Estimates for ideal, clean interfaces

[ML-estimated r²SCAN+rVV10] film of hexagonal Be(10-11) on cubic LaRh2(100): work of separation W_sep = 3.47 J/m²
[ML-estimated r²SCAN+rVV10] film of tetragonal HfSiS(001) on cubic ZrN(100): work of separation W_sep = 1.34 J/m²
[ML-estimated r²SCAN+rVV10] film of D019 Ti3Al(10-10) on monoclinic Pt3Si(110): work of separation W_sep = 5.14 J/m²
[ML-estimated r²SCAN+rVV10] film of hexagonal Hf(10-10) on NaCl-type LiI(110) (remark: this method failed a lab check: work of separation): work of separation W_sep = 0.88 J/m²
[ML-estimated r²SCAN+rVV10] film of trigonal La2O3(0001) on orthorhombic SrGd2O4(001): work of separation W_sep = 1.24 J/m²
[ML-estimated r²SCAN+rVV10] I4/mcm Mo5Si3(110) on Pm-3m MgAu(110): work of separation W_sep = 2.59 J/m²
[ML-estimated r²SCAN+rVV10] film of cubic La(100) on face-centered cubic Th(111): work of separation W_sep = 1.95 J/m²
[ML-estimated r²SCAN+rVV10] Cmcm HfGe2(010) on P63/mmc MoS2(0001) (remark: this method failed a lab check: work of separation): work of separation W_sep = 0.89 J/m²
[ML-estimated r²SCAN+rVV10] film of body-centered cubic Ta(110) on wurtzite-stannite Cu2HgSiS4(010) (remark: this method failed a lab check: work of separation): work of separation W_sep = 2.68 J/m²
[ML-estimated r²SCAN+rVV10] film of hexagonal Re(10-10) on cubic NiAl(110): work of separation W_sep = 3.97 J/m²
[ML-estimated r²SCAN+rVV10] film of cubic YB12(110) on wolframite-type InNbO4(110) (remark: this method failed a lab check: work of separation): work of separation W_sep = 2.45 J/m²
[ML-estimated r²SCAN+rVV10] film of α-Ti3AlC2(0001) on tetragonal TiAl3(101): work of separation W_sep = 3.56 J/m²